Provenance: each value below was estimated by a machine-learned model emulating the named method, and none was calculated or measured. Some random noise has been added.

Based on ML-predicted HSE, the binding energy E_b (neutral defects, energy released on pairing) for interstitial H next to interstitial Pd in Si2N2O (Cmc21) is estimated at about 2.2 eV.
Checked the ML-predicted r²SCAN interfacial work of separation for an overlayer of CuZn(110) on GaN(10-10) with 6.1 atoms of C per square nanometre at the buried interface (remark: not checked against measurements) and got 1.4 J m⁻².
For reference, the ML-predicted HSE binding energy (neutral pair from neutral constituents, positive = bound) for a N–Bi defect pair (NGe–BiGe) in germanium is 1.6 eV.
We consider an interstitial B atom trapped by a dopant-vacancy complex of composition InV in α-germanium, for which the ML-predicted HSE interstitial binding energy (relative to the existing neutral cluster and a distant neutral interstitial, positive if bound) is 4.58 eV.
The ML-predicted HSE functional places the binding energy (positive if they attract) (between neutral defects) for P on C's site next to interstitial Ni in 4H-SiC (P63mc) at 1.25 eV.
If you need the relaxed separation energy per unit area for the Sn(100)/Ti-terminated Ti3SiC2(0001) junction incorporating 11.3 B atoms per square nanometre (remark: not checked against measurements), ML-predicted r²SCAN gives 1.97 J m⁻².
With ML-predicted r²SCAN, the work of separation for the interface between In(101) and TiSi(001) containing 6.8e14 H atoms per square centimetre (remark: not checked against measurements) is about 0.8 J m⁻².
Q: What is the ML-predicted HSE binding energy (positive if they attract) (between neutral defects) for As_Ti-Mnᵢ in anatase titania (I4₁/amd)? A: about 0.5 eV.
The value we adopt for the ML-predicted HSE total binding energy of a monovacancy with one Bi and one Ge substituted in its first shell in diamond cubic Si (Fd-3m) (remark: all defects neutral) is about 2.8 eV.
The predicted best-site segregation energy for an extra N atom between lattice sites in the interfacial region of a-ErLaO3/Si(001) (remark: an idealized interface; a learned potential made the glass), using ML-predicted r²SCAN, is about -2.10 eV.
What does ML-predicted HSE give for the incremental binding energy (separate cluster and interstitial minus the combined complex, all neutral) of the N4V cluster in diamond-cubic Ge (Fd-3m) with the Mn interstitial attached? 1.5 eV.
Result for the Agᵢ-F_As associate in cubic boron monoarsenide, ML-predicted HSE level, pair binding energy (neutral pair from neutral constituents, positive means attraction): 3.8 eV.
ML-predicted r²SCAN interfacial segregation energy (energy at the preferred interface site, taking the semiconductor interior as zero) for the Co interstitial in the interfacial region of La5Si3/SiGe(001) (remark: an idealized interface): -2.53 eV.
For Co on Si's site next to S on Ge's site in zinc-blende SiGe (F-43m, an ordered alloy), the binding energy of the complex (> 0 is attractive) for neutral pair from neutral constituents expected from ML-predicted HSE is 2.1 eV.
The ML-predicted HSE functional places the binding energy (energy cost of separating the pair) for neutral pair from neutral constituents for the complex formed by Cu replacing Si and N at an interstitial site in zinc-blende GeSi (ordered alloy) at 1.4 eV.
The ML-predicted r²SCAN data give the film-substrate work of separation (including relaxation, with the impurity remaining on the surface where it is more stable) for TiN(001) bonded to Y2O3(110) with Cl at 0.56 monolayer coverage in between (remark: not checked against measurements) as 0.61 J m⁻².
We report the ML-predicted r²SCAN work of separation for the Ca(111)/TiN(110) interface after the addition of 1.3e15 Mg atoms per square centimetre (remark: not checked against measurements) as about 1.1 J m⁻².
